Machine-learning estimates for real and hypothetical materials (not calculations):

PbP2N4(110) (Pna21), from the bulk band edges
functional: ML-r2SCAN
ionisation energy: 5.49 eV

ThVO4(010) (C2/m), from the bulk band edges
functional: ML-r2SCAN+U
ionisation energy: 5.01 eV

LaAl3N4(010) (Cm), from the bulk band edges
functional: ML-HSE06
ionisation energy: 3.96 eV

MgSiO3 (magnesium metasilicate) (R-3), (10-11) face, from the bulk band edges
functional: ML-r2SCAN
ionisation energy: 8.75 eV

CaCN2 (Pnma), (010) surface, from the bulk band edges
functional: ML-HSE06
ionisation energy: 5.38 eV

BaAu2O2 (I41/amd), (101) surface, from the bulk band edges
functional: ML-r2SCAN
ionisation energy: 3.51 eV

Nb5V7O30(010) (P2), from the bulk band edges
functional: ML-HSE06
ionisation energy: 9.30 eV

Y3BaGaS7(10-10) (P63), from the bulk band edges
functional: ML-r2SCAN
ionisation energy: 5.51 eV

CrB2O6(100) (P21), from the bulk band edges
functional: ML-r2SCAN+U
ionisation energy: 8.71 eV

CrO2H2(100) (P21/c), from the bulk band edges
functional: ML-r2SCAN+rVV10
ionisation energy: 3.60 eV

CaLu7AgSe7F10(100) (Amm2), from the bulk band edges
functional: ML-r2SCAN
ionisation energy: 5.04 eV

K2PtO3(110) (Immm), from the bulk band edges
functional: ML-HSE06
ionisation energy: 4.30 eV

Y2O2(PdO3) (Aem2), (100) surface, from the bulk band edges
functional: ML-HSE06
ionisation energy: 5.76 eV

LiNdSe2(0001) (R-3m), from the bulk band edges
functional: ML-HSE06
remark: 4f levels left out
ionisation energy: 5.10 eV

NaCuAl2S4(100) (I-42m), from the bulk band edges
functional: ML-HSE06
ionisation energy: 5.82 eV

IVO3(0001) (R-3), from the bulk band edges
functional: ML-r2SCAN
ionisation energy: 4.93 eV

Ca2PdO3(013) (Immm), from the bulk band edges
functional: ML-HSE06
ionisation energy: 4.45 eV

Ba2InUS6(010) (Pmn21), from the bulk band edges
functional: ML-HSE06
ionisation energy: 6.13 eV

Zn2HfSnW2O12(010) (Pnc2), from the bulk band edges
functional: ML-r2SCAN
ionisation energy: 7.83 eV

KBeSbO3 (C2/c), (111) surface, from the bulk band edges
functional: ML-r2SCAN+rVV10
ionisation energy: 4.87 eV

CsMgInSe3 (Cm), (010) surface, from the bulk band edges
functional: ML-HSE06
ionisation energy: 5.70 eV

RbCrO3Br(001) (P21/c), from the bulk band edges
functional: ML-r2SCAN
ionisation energy: 7.46 eV

SrTaO2N (strontium tantalum oxynitride) (I4/mcm), (101) face, from the bulk band edges
functional: ML-HSE06
ionisation energy: 5.52 eV

BaInTaO5(110) (C2/c), from the bulk band edges
functional: ML-HSE06
ionisation energy: 6.42 eV

Bi3AsS6(130) (Cmc21), from the bulk band edges
functional: ML-HSE06
ionisation energy: 5.73 eV

Ba3B2N4 (barium nitridoborate) (P212121), (001) face, from the bulk band edges
functional: ML-HSE06
ionisation energy: 3.31 eV

ZnCoTe2O8(010) (Cmmm), from the bulk band edges
functional: ML-r2SCAN+U
ionisation energy: 7.27 eV

Ca2SnO2Se2(001) (C2/m), from the bulk band edges
functional: ML-HSE06
ionisation energy: 5.16 eV

ZnCoGeO4(210) (P4122), from the bulk band edges
functional: ML-HSE06
ionisation energy: 6.65 eV

Ba7HgTe7 (R3m), (11-20) surface, from the bulk band edges
functional: ML-HSE06
ionisation energy: 4.70 eV

CsAlCl4 (cesium tetrachloroaluminate) (Pnma), (001) face, from the bulk band edges
functional: ML-HSE06
ionisation energy: 8.55 eV

Li3AsO4 (lithium arsenate) (Pmn21), (010) face, from the bulk band edges
functional: ML-HSE06
ionisation energy: 7.73 eV